Compound & Symmetry & System & Theory & Remark & Result \\
\hline
Pd2B on Si(111), with segregated F & - & - & ML-r2SCAN & - & interface energy E$_{int}$ -0.9 J/m^2 \\
NiMnTe$_4$ & P2/m, monoclinic & - & ML-r2SCAN+rVV10 & - & bulk modulus B 39 GPa \\
TaB (tantalum monoboride) & Pnma, orthorhombic & - & ML-r2SCAN & - & free-carrier plasma frequency 4.4 eV \\
Ru$_3$Pd/Al$_2$O$_3$ stack & - & - & ML-r2SCAN & a learned potential made the glass; this method failed a lab check & effective work function of the metal on the dielectric 4.6 eV \\
ZnAlF$_5$ & C2/c, monoclinic & - & ML-r2SCAN+U & - & shear modulus 45 GPa \\
K (110) in contact with rock salt-structured KBr (001) & - & - & ML-r2SCAN+rVV10 & this method failed a lab check & work of separation W$_{sep}$ 0.2 J/m^2 \\
F-43m TmNiSb(110) on P3121 Te(10-10) & - & - & ML-r2SCAN+rVV10 with HSE06 band edges & 4f levels left out & valence band step from Te to TmNiSb 0.0 eV \\
SrLa$_2$Ge$_2$Si & Cmcm, orthorhombic & - & ML-r2SCAN & - & free-carrier plasma frequency 2.2 eV \\
Ni2FeGa & Fm-3m & (111) surface & ML-r2SCAN & - & work function Φ 4.5 eV \\
interface of Ga$_{0.4375}$In$_{0.5625}$P with Ga$_{0.1875}$Al$_{0.8125}$As on In$_{0.4375}$Al$_{0.5625}$As(110) & - & - & ML-HSE06 + SOC & this method failed a lab check & conduction band step from In$_{0.5625}$Ga$_{0.4375}$P to Al$_{0.8125}$Ga$_{0.1875}$As 0.4 eV \\
P21/m MoTe2(001) on R-3m NaTlO2(10-14) & - & - & ML-r2SCAN+rVV10 with HSE06 band edges & this method failed a lab check & E$_c$ − E$_F$ at the interface 0.4 eV \\
monolayer α-In2Se3 (octahedral In down) on RhTe2 & - & - & ML-r2SCAN+rVV10 & - & rigid work of separation 0.3 J/m^2 \\
Ba$_3$SiS$_5$ & Pnma, orthorhombic & P$_{\mathrm{S}}$ & an ML model of the study of a defect (r2SCAN+rVV10, against HSE06's band edges) & further charges may be stable & ΔH$_f$ of the defect at E$_F$ = E$_{VBM}$ + E$_g$/2 in its most favorable growth limit 0.9 eV \\
SbPS$_4$ (antimony thiophosphate) & P-1, triclinic & S$_{\mathrm{i}}$ & ML-r2SCAN+rVV10 with HSE06 band edges & further charges may be stable & charge-state transition level (1+/0) referenced to the VBM 0.5 eV \\
interface of BiGaO$_3$ with SrTi$_{0.75}$Zr$_{0.25}$O$_3$ on SrTiO$_3$(001) & - & - & an ML model of a dielectric-dependent hybrid + SOC & this method failed a lab check & conduction band step from BiGaO$_3$ to SrZr$_{0.25}$Ti$_{0.75}$O$_3$ -0.3 eV \\
Y$_3$V$_5$BiTe$_6$ & Pca2$_1$, orthorhombic & - & ML-r2SCAN, quasi-harmonic to first order & - & mean linear thermal expansion coefficient at 300 K from r2SCAN 12 ppm/K \\
Hf$_3$CoN$_4$(001) surface & Immm, orthorhombic & - & ML-r2SCAN+rVV10 & - & work function Φ 2.8 eV \\
V15SbAs48P16 & C2 & temperature: 300 & ML-r2SCAN+rVV10 & - & isotope-pure κ$_{ph}$ at T = 300 K, averaged over directions (BTE, r2SCAN) 9 W/(m·K) \\
NaPO$_3$ (sodium metaphosphate) & P-1, triclinic & Ca$_{\mathrm{Na}}$, under the most favorable growth conditions for the defect & ML-r2SCAN with HSE06 band edges & further charges may be stable & formation energy with the Fermi level at midgap 0.5 eV \\
BaAgP (0001) covered by MgGeAs$_2$ (100) & - & - & ML-r2SCAN+rVV10 with HSE06 band edges & - & valence band step from BaAgP to MgGeAs$_2$ -0.8 eV \\
La$_4$PTe$_3$ & Cmmm, orthorhombic & - & ML-r2SCAN+rVV10 & - & estimated energy band gap 0.0 eV \\
amorphous Si$_{38}$B$_{27}$W$_{27}$H$_8$ (ρ = 2.615 g/cm³) & - & - & ML-r2SCAN & a learned potential made the glass & static dielectric constant 19 \\
PbS (110) covered by La$_2$Hf$_2$O$_7$ (110) & - & - & ML-r2SCAN+rVV10 with HSE06 band edges & - & valence band step from PbS to La$_2$Hf$_2$O$_7$ -2.5 eV \\
CaHf2O2(PO4)2 & Fdd2 & - & ML-r2SCAN & - & electron band mass 3 mₑ \\